Rough figures, taken from calculations and perturbed at random

At the approximate r2SCAN level, Ti migration by the interstitial mechanism in HfO2 (P21/c) (monoclinic, charge +4) shows an energy barrier for migration along [1 0 1] of 2.35 eV.